Estimated by a model fitted to DFT

ML-estimated r²SCAN+rVV10 predicts that the fcc Pb(110)/cubic Laves phase NdPt2(110) interface has a work of separation of 1.96 J/m².

ML-estimated r²SCAN+rVV10 gives Cmcm ZrSi2(021) on Pnma ZrGe(110) a work of separation of 2.42 J/m².

ML-estimated r²SCAN+rVV10 gives the cubic ZnGa2O4(100)/tetragonal CdGeAs2(100) interface a work of separation of 1.43 J/m².

ML-estimated r²SCAN+rVV10 gives Cmcm ScSi(001) on R-3c LaAlO3(10-14) (remark: this method failed a lab check: work of separation) a work of separation of 1.6 J/m².

ML-estimated r²SCAN+rVV10 gives the kagome CoSn(10-10)/cubic ThN(100) interface a work of separation of 2.26 J/m².

ML-estimated r²SCAN+rVV10 predicts that the hexagonal FeSn(0001)/hexagonal BaAgSb(10-10) interface (remark: this method failed a lab check: work of separation) has a work of separation of 1.21 J/m².

ML-estimated r²SCAN+rVV10 predicts that the NaCl-type ErAs(100)/orthorhombic IrSi(011) interface has a work of separation of 1.77 J/m².

ML-estimated r²SCAN+rVV10 gives Fd-3m Ti2C(100) on Fm-3m Al(110) a work of separation of 2.68 J/m².

ML-estimated r²SCAN+rVV10 predicts that C2/c Cu6Sn5(001) on Pnma PtSi(101) has a work of separation of 2.22 J/m².

ML-estimated r²SCAN+rVV10 predicts that the cubic ZrMo2(100)/hexagonal BN(0001) interface (remark: this method failed a lab check: work of separation) has a work of separation of 0.8 J/m².

ML-estimated r²SCAN+rVV10 gives I4/mmm Bi2O2Se(112) on P63/mmc MnTe(10-10) a work of separation of 0.46 J/m².

ML-estimated r²SCAN+rVV10 gives Pm-3m TiTc(110) on P-3m1 CaI2(0001) (remark: this method failed a lab check: work of separation) a work of separation of 0.29 J/m².

ML-estimated r²SCAN+rVV10 predicts that the NaCl-type HoN(100)/rhombohedral NdAlO3(01-12) interface has a work of separation of 1.22 J/m².

ML-estimated r²SCAN+rVV10 predicts that the CsCl-type LiTl(110)/hexagonal TaB2(10-11) interface has a work of separation of 1.72 J/m².

ML-estimated r²SCAN+rVV10 gives the tetragonal Mo3B2(110)/monoclinic HfTe3(001) interface a work of separation of 1.97 J/m².

ML-estimated r²SCAN+rVV10 predicts that P63/mmc WB2(0001) on Fd-3m YIr2(111) has a work of separation of 4.63 J/m².

ML-estimated r²SCAN+rVV10 predicts that the tetragonal Ta2Se(001)/cubic LaPb3(100) interface has a work of separation of 0.93 J/m².

ML-estimated r²SCAN+rVV10 gives the tetragonal Ti5Si4(100)/cubic Mo3Si(111) interface a work of separation of 4.81 J/m².

ML-estimated r²SCAN+rVV10 predicts that the hexagonal LaGa2(10-12)/antiperovskite Ti3InN(100) interface has a work of separation of 2.55 J/m².

ML-estimated r²SCAN+rVV10 gives the rock-salt PaN(100)/cubic TiC(100) interface a work of separation of 2.54 J/m².

ML-estimated r²SCAN+rVV10 gives Pnma NiSi(011) on P63/mmc Zr(0001) a work of separation of 4.2 J/m².

ML-estimated r²SCAN+rVV10 predicts that the cubic Cu3Au(100)/tetragonal Ta2Ni(211) interface has a work of separation of 4.43 J/m².

ML-estimated r²SCAN+rVV10 predicts that the hexagonal Cr2AlC(10-10)/orthorhombic ScSi(010) interface has a work of separation of 1.79 J/m².

ML-estimated r²SCAN+rVV10 gives the bcc Mo(111)/tetragonal Ir3Si(110) interface a work of separation of 5.77 J/m².

ML-estimated r²SCAN+rVV10 predicts that the cubic Pd16S7(110)/cubic NbRuSb(110) interface (remark: this method failed a lab check: work of separation) has a work of separation of 2.92 J/m².

ML-estimated r²SCAN+rVV10 gives a Cd(0001) coating on Pd2Si(10−11) (remark: this method has passed no lab check, and failed one on pairs that react) a work of separation of 1.95 J/m².

ML-estimated r²SCAN+rVV10 predicts that the monoclinic Ni5Ge3(110)/CrB-type TaB(001) interface has a work of separation of 4.55 J/m².

ML-estimated r²SCAN+rVV10 predicts that the hexagonal WC(10-10)/hexagonal C(0001) interface has a work of separation of 0.67 J/m².

ML-estimated r²SCAN+rVV10 predicts that the InSe(0001) [P63/mmc]/orthorhombic BaSiO3(001) interface has a work of separation of 0.27 J/m².

ML-estimated r²SCAN+rVV10 predicts that the hexagonal BN(0001)/trigonal GaPO4(10-10) interface has a work of separation of 0.25 J/m².

ML-estimated r²SCAN+rVV10 gives the D88 Ti5Si3(10-10)/hexagonal ScB2(11-20) interface a work of separation of 3.86 J/m².

ML-estimated r²SCAN+rVV10 gives the orthorhombic SrGa2Te4(110)/orthorhombic antiperovskite Ca3AsN(110) interface a work of separation of 1.22 J/m².